These calculated values have been blurred a little, so none is exact

Crystal & System & Functional & Remark & Result \\
\hline
α-quartz SiO2 & Hf on the Si sublattice and substitutional Hf on the Si site on neighbouring sites & approximate HSE06 & - & binding energy for all-neutral constituents -0.62 eV \\
wurtzite GaN & complex of a single C atom replacing Ga and As at a site normally held by N at nearest-neighbour separation & approximate HSE06 & As_N–C_Ga can rearrange into a lower defect & binding energy for As_N(+1) + C_Ga(+2) → As_N–C_Ga(+3) 1.93 eV \\